Q: What does ML-r2SCAN+rVV10 give for Ag$_2$C$_2$O$_4$ (space group P321, no. 150) (remark: without LO-TO splitting)?
A: The maximum zone-center phonon frequency (no LO-TO splitting) is 1633 cm-1.